Estimates, from a fitted model

Columns: ML-estimated formation enthalpy [eV/atom]; ML-estimated bulk modulus K [GPa]; ML-estimated Debye temperature [K]; ML-estimated thermal conductivity [W/(m K)]; ML-estimated volume per atom [Å³/atom]
NbRh2 = -0.43 260 390 21 14.88
GeMo<sub>3</sub>F<sub>20</sub> = -2.49 13.8 240 1.3 14.36
RbFePO4 = -2.34 48.9 370 2.2 14.98
Cr<sub>3</sub>Hf = -0.04 161 410 21 14.21
BeEuRbO<sub>3</sub> = -2.88 79 330 4.0 15.05
Ag<sub>2</sub>MnTe<sub>2</sub>O<sub>8</sub> = -1.13 102 310 2.3 13.07
NH4Ga(MoO4)2 = -1.52 43.7 360 2.0 11.53
SnH<sub>4</sub>I<sub>4</sub>NCl = -0.46 10.3 130 0.78 25.4
AlYb<sub>8</sub> = -0.13 21.8 130 1.1 36.1
Si3Pd5 = -0.65 172 300 21 14.06
YH<sub>12</sub>Co<sub>3</sub> = -0.11 72 520 12 6.97
Cu<sub>2</sub>Cs<sub>2</sub>O<sub>3</sub> = -1.17 34.0 190 1.8 21.2
AgGaCr<sub>15</sub>Cs<sub>3</sub>S<sub>26</sub> = -0.98 65 310 1.4 19.38
AsOs = -0.10 215 320 10 15.30
Co<sub>2.76</sub>Fe<sub>0.24</sub>N<sub>1.95</sub> = -0.06 221 470 7.6 9.52
Pt<sub>2</sub>InMn = -0.58 159 200 39 16.17
NbS<sub>4</sub> = -0.72 20.6 220 3.9 22.2
TiV8 = -0.05 154 380 16 14.18
FeCeO<sub>3</sub> = -2.88 166 450 5.6 11.97
MoBi<sub>5</sub>AsO<sub>12</sub> = -1.46 60 250 0.9 15.17
Tb<sub>4</sub>Ca<sub>3</sub>O<sub>9</sub> = -3.61 122 410 2.0 14.65
germanium(II) oxide = -1.41 39.6 380 6.4 15.04
Ba<sub>23</sub>Dy<sub>6</sub> = 0.01 11.5 110 4.1 55.2
NdO<sub>5</sub> = -1.58 51 300 1.8 14.31